These calculated values have been blurred a little, so none is exact

compound & symmetry & case & method & remark & result \\
\hline
alpha-quartz SiO2 & P3221 & Al at a Si site next to an extra, interstitial Li atom & approximate HSE06 & some electrons of Al_Si–Li_i(-2) may be the host's own & thermodynamic charge transition level (0/-2) from the valence band 7.63 eV \\
monoclinic HfO2 & P21/c & substitutional C on the O site and La occupying one Hf site side by side & approximate HSE06 & - & position of the 0/-1 level above the VBM 3.24 eV \\
m-ZrO2 & - & Ta occupying one Zr site immediately neighbouring Ga at a site normally held by Zr & approximate HSE06 & the host may rearrange around Ga_Zr–Ta_Zr(+2) & thermodynamic charge transition level (+2/+1) from the valence band 0.3 eV \\
beta-Ga2O3 & - & Li on Ga's site & approximate HSE06 & - & energy of the -1/-2 transition above the valence band top 1.59 eV \\
SnO & - & S(i) with charge 0, tetragonal & approximate r2SCAN & - & diffusion barrier (within the (0 0 1) plane) 1.14 eV \\
zinc-blende InP & - & silicon substituting for indium beside a sulfur atom occupying a phosphorus site & approximate HSE06 & - & equilibrium binding energy at mid-gap -0.44 eV \\
SiC & P63mc & migration of interstitial B, 4H, charge +1 & approximate r2SCAN & - & kinetic barrier to long-range diffusion (within the (0 0 1) plane) 0.86 eV \\
wurtzite GaN & P63mc & complex of calcium in place of one gallium atom and phosphorus replacing a nitrogen atom & approximate HSE06 & Ca_Ga–P_N(+5) can rearrange into a lower defect; Ca_Ga–P_N(+5) may not be converged; Ca_Ga–P_N can rearrange into a lower defect & complex binding energy, Ca_Ga(+1) + P_N(+1) + 3 h⁺ → Ca_Ga–P_N(+5) 2.95 eV \\
AlN & - & Ru_i in the +2 charge state, wurtzite & approximate HSE06 & - & hopping barrier for long-range diffusion (within the (0 0 1) plane) 3.95 eV \\
β-Si3N4 & - & nearest-neighbour configuration of substitutional Mg on the Si site and a single Ge atom replacing Si & approximate HSE06 & - & binding energy for Ge_Si(0) + Mg_Si(0) → Ge_Si–Mg_Si(0) -0.24 eV \\
diamond & - & O substituting for C next to S on the C sublattice & approximate HSE06 & O_C–S_C(-1) has rearranged away from the named sites; O_C–S_C(-2) has rearranged away from the named sites & transition level above valence band (-1/-2) 4.69 eV \\
α-Al2O3 & R-3c & Hf substituting for Al with substitutional Mg on the Al site as its nearest neighbour & approximate HSE06 & - & E_C − ε(0/-1) 1.07 eV \\
Y2O3 & Ia-3 & Zr on Y moving with a neighbouring V_Y carrying total charge -2, bixbyite & approximate HSE06 & - & migration barrier (in all three dimensions) 3.09 eV \\